| compound | space group | case | functional | remark | result |
|---|---|---|---|---|---|
| NaTi<sub>2</sub>Se<sub>3</sub> | P6<sub>3</sub>/mmc, hexagonal | - | ML-r2SCAN, quasi-harmonic to first order | - | mean linear thermal expansion coefficient at 300 K from r2SCAN 17.0 ×10⁻⁶ K⁻¹ |
| SrRhBi<sub>2</sub> (0001) | P-3m1, trigonal | - | ML-r²SCAN | - | work function φ 2.44 eV |
| Cr | Im-3m, cubic | dilute Sr solute | ML-r²SCAN | - | ΔH<sub>sol</sub> (elemental solute reference) 5.48 eV |
| terbium tantalate | P-1, no. 2 | (001) facet | ML-r²SCAN | - | surface energy σ 1.14 J/m2 |
| AgGaSi<sub>2</sub>P<sub>4</sub> (010) | Pc, monoclinic | - | ML-r2SCAN+rVV10 | - | surface energy σ 0.94 J/m2 |
| ScInSiCl<sub>6</sub> | P312, trigonal | - | ML-r2SCAN+rVV10 | - | m<sub>e</sub>* 6.9 m_e |
| Pm-3m YZn(110) on R-3 MgPdF6(0001) | - | - | ML-r2SCAN+rVV10 with HSE06 band edges | this method failed a lab check | n-type Schottky barrier 0.62 eV |
| 1L MoSSe (Se side down) contacted by Cu<sub>3</sub>Au(111) | - | - | ML-r2SCAN+rVV10 with HSE06 band edges | this method failed a lab check | n-type Schottky barrier 0.76 eV |
| film of monoclinic CuAl(11-2) on monoclinic MgGeO<sub>3</sub>(010) | - | - | ML-r2SCAN+rVV10 | this method failed a lab check | W<sub>sep</sub> 1.05 J/m2 |
| Y<sub>2</sub>MgWO<sub>7</sub> | P2/m, monoclinic | - | ML-r²SCAN | - | mean linear CTE at 300 K 8.5 ×10⁻⁶ K⁻¹ |
| ZnCr<sub>3</sub>(PO<sub>4</sub>)<sub>4</sub> | Pm, monoclinic | - | ML-r2SCAN+U | - | m<sub>e</sub>* 4.1 m_e |
| MgMnAl14 | R-3m | - | ML-r²SCAN | - | modulus of rigidity 45.2 GPa |
| Sn | I41/amd | dilute Nb solute | ML-r²SCAN | - | ΔH<sub>sol</sub> (elemental solute reference) 1.62 eV |
| NbIr on ZnSe(110) | - | - | ML-r²SCAN | - | interface energy 1.13 J/m2 |
| Ag<sub>3</sub>As (001) | Pmmn, orthorhombic | - | ML-RPBE | - | energy of hydrogen adsorption with the revised Perdew–Burke–Ernzerhof (RPBE) functional 0.24 eV |
| K3WS4 | Pnma | neutral S vacancy, S-rich | ML-r²SCAN | - | E<sub>f</sub> 3.31 eV |
| In0.9375Ga0.0625As/InAs0.125P0.875 on GaSb(001) | - | - | ML-HSE06 + SOC | this method failed a lab check | conduction band offset (InAs<sub>0.125</sub>P<sub>0.875</sub> relative to In<sub>0.9375</sub>Ga<sub>0.0625</sub>As) 0.42 eV |
| AgTlS2 | I-42d | Ag on Tl's site | ML-HSE06 | further charges may be stable | acceptor ionization energy (0/-) 0.27 eV |
| Ba<sub>0.5</sub>Sr<sub>0.5</sub>Sn<sub>0.5</sub>Ti<sub>0.5</sub>O<sub>3</sub>/KTaO<sub>3</sub> heterostructure grown on NaTaO<sub>3</sub>(001) | - | - | an ML model of a dielectric-dependent hybrid + SOC | this method failed a lab check | valence band offset (Ba<sub>0.5</sub>Sr<sub>0.5</sub>Sn<sub>0.5</sub>Ti<sub>0.5</sub>O<sub>3</sub> relative to KTaO<sub>3</sub>) 0.04 eV |
| Rb<sub>3</sub>Li<sub>4</sub>Cu<sub>2</sub>As<sub>3</sub>S<sub>12</sub> | R-3m, rhombohedral | - | ML-r²SCAN | - | electronic contribution to the dielectric constant from r2SCAN 4.65 |
| La2HfRuO6 | P21/c | (110) surface | ML-r²SCAN | - | VBM depth below vacuum 3.42 eV |
| NaGaO<sub>2</sub> | R-3m, rhombohedral | oxygen self-interstitial (O<sub>i</sub>) | ML-r2SCAN with HSE06 band edges | further charges may be stable | acceptor ionization energy (0/-) 3.74 eV |
| Ga<sub>0.75</sub>In<sub>0.25</sub>As/Sn<sub>0.125</sub>Ge<sub>0.875</sub> heterostructure grown on Si<sub>0.5</sub>Ge<sub>0.5</sub>(001) | - | - | ML-HSE06 + SOC | this method failed a lab check | conduction band offset (Ge<sub>0.875</sub>Sn<sub>0.125</sub> relative to In<sub>0.25</sub>Ga<sub>0.75</sub>As) 0.12 eV |
| Ge(111)/Nb<sub>3</sub>In interface | - | - | ML-r2SCAN with HSE06 band edges | this method failed a lab check | n-type Schottky barrier 0.50 eV |